Properties predicted by machine learning for real and hypothetical materials (not first-principles results):

Formula; Space group; System; Method; Result
HfCuNiO₄ (hafnium copper nickel oxide); P2/c; T = 300 K; ML-r2SCAN+U; frequency below which heat is carried (90%) 174 cm-1
AgHgInTe3; Cm; at 300 K; ML-r2SCAN+rVV10; isochoric heat capacity 1.18 MJ/(m³ K)
Ca₇IrGe₄ (calcium iridium germanide); Cm; -; ML-DFT (r2SCAN); elastic constant (C33) 72 GPa
Ti₁₅V₉Bi₃O₈ (titanium vanadium bismuth oxide); P4/nmm; -; ML-DFT (r2SCAN); rms Fermi velocity 2.33 ×10⁵ m/s